About these data: all values are estimated by a machine-learned model of the named method and are neither calculated nor measured. Some random noise has been added.

In the ML-estimated DFT-HSE06 description of the complex formed when one O atom in an interstitial position joins a complex of one vacancy and three Mg on adjoining lattice sites in α-Ge (remark: all defects neutral), the stepwise interstitial binding energy is 4.2 eV.
For the trapping energy (energy released when the neutral cluster binds one more neutral interstitial) for a dopant-vacancy complex of composition SV in diamond cubic Si with an extra Na atom between lattice sites attached, the ML-estimated DFT-HSE06 value is 2.58 eV.
Q: What is the ML-estimated DFT-HSE06 pair binding energy (isolated defects minus complex) for neutral defects for a defect pair of substitutional Au and substitutional Ag in diamond-cubic Ge? A: about 1.0 eV.
Q: What is the ML-estimated DFT-r2SCAN energy of segregation (dopant at the optimal interface site minus dopant in the semiconductor) for the ScCo/SiGe(001) heterointerface hosting the C interstitial (remark: an idealized interface)? A: -2.5 eV.
Question: For the Clᵢ–Ptᵢ complex in 4H-carborundum (P6₃mc), what is the pairing energy for neutral defects (> 0 is attractive) in ML-estimated DFT-HSE06? Answer: about 2.76 eV.
In the case of the H_P–W_Ga complex in gallium monophosphide, the E_bind (positive = bound) for neutral pair from neutral constituents from ML-estimated DFT-HSE06 is 0.9 eV.
For a system consisting of Y on Sc's site next to interstitial Co in cubic Sc2O3 (Ia-3), the ML-estimated DFT-HSE06 binding energy (positive if they attract) (between neutral defects) is 0.8 eV.
ML-estimated DFT-r2SCAN predicts the work of separation after relaxation for platinum silicide (111) coated with bismuth(0001), with Al at a dose of 1.1e15 cm^-2 at the boundary (remark: not checked against measurements) to be 0.7 J m-2.
